Predictions of a model fitted to DFT for possibly hypothetical materials

When the Au₅Sn/ZnO(0001) metal-semiconductor junction is calculated with ML-r²SCAN, the interface energy is 0.51 J/m².